Estimated by a model fitted to DFT

Ni on Ge's site next to interstitial Cu in α-quartz GeO2 in P3121 was studied in ML-estimated DFT-HSE06, where its pairing energy (positive means attraction) for Ni_Ge′′ + Cu_i^• ⇌ (Ni_Ge–Cu_i)′ equals 2.36 eV.
A N_i-C_N pair in GaN was studied in ML-predicted DFT-HSE06, where its pairing energy (positive means attraction) for neutral pair from neutral constituents equals 2.59 eV.
Within ML-estimated DFT-HSE06, C on O's site next to Ge on Zr's site in HfZrO4 in Pc (an ordered alloy) is found to have a pairing energy (positive means attraction) for Fermi level in the middle of the gap of 2.19 eV.
A Bi_Si-Al_Si pair in Si was studied in ML-predicted DFT-HSE06, where its pairing energy (positive means attraction) for Al_Si′ + Bi_Si^• ⇌ (Al_Si–Bi_Si)^× equals 0.67 eV.
Within ML-estimated DFT-HSE06, a K_i-Hf_Y pair in cubic Y2O3 in Ia-3 is found to have a pairing energy (positive means attraction) for Fermi level at the conduction band minimum of 0.23 eV.
Within ML-predicted DFT-HSE06, a vanadium interstitial defect complexed with W at the Hf position in monoclinic HfO2 in P21/c is found to have a pairing energy (positive means attraction) for W_Hf′ + vanadium_i^× ⇌ (W_Hf–vanadium_i)′ of 1.18 eV.
A Ti_Ga-Na_Ga pair in monoclinic Ga2O3 was studied in ML-DFT-HSE06, where its pairing energy (positive means attraction) for neutral pair from neutral constituents equals 3.21 eV.
Hf on W's site next to In on W's site in 2H-WSe2 in P63/mmc was studied in ML-predicted DFT-HSE06, where its pairing energy (positive means attraction) for Fermi level at the conduction band minimum equals -1.57 eV.
Within ML-DFT-HSE06, Si on Cu's site next to Sn on Cu's site in Cu2O in Pn-3m is found to have a pairing energy (positive means attraction) for Si_Cu^• + Sn_Cu^• ⇌ (Si_Cu–Sn_Cu)^•• of -0.33 eV.
Within estimated DFT-HSE06, a V_In-Zr_Zn pair in ZnGaInO4 in P2/m (an ordered alloy) is found to have a pairing energy (positive means attraction) for neutral pair from neutral constituents of 4.88 eV.
B on Be's site next to Ti on Be's site in wurtzite BeO in P63mc was studied in ML-predicted DFT-HSE06, where its pairing energy (positive means attraction) for B_Be^• + Ti_Be^•• ⇌ (B_Be–Ti_Be)^••• equals -1.26 eV.
Within surrogate DFT-HSE06, a Ta_B-Si_B pair in zinc-blende BN is found to have a pairing energy (positive means attraction) for Si_B^• + Ta_B^× ⇌ (Si_B–Ta_B)^• of 0.47 eV.
A Te_Ge-In_Ge pair in Ge was studied in ML-DFT-HSE06, where its pairing energy (positive means attraction) for neutral pair from neutral constituents equals 1.63 eV.
Within estimated DFT-HSE06, a Li_Al-F_O pair in corundum (Al2O3) is found to have a pairing energy (positive means attraction) for F_O^• + Li_Al^• ⇌ (F_O–Li_Al)^•• of 0.37 eV.
Within ML-estimated DFT-HSE06, C on Si's site next to interstitial Li in alpha-quartz SiO2 in P3221 is found to have a pairing energy (positive means attraction) for Fermi level at the conduction band minimum of 2.07 eV.
Within ML-DFT-HSE06, a V_B-Ca_B pair in cubic BAs is found to have a pairing energy (positive means attraction) for Fermi level at the valence band maximum of 1.84 eV.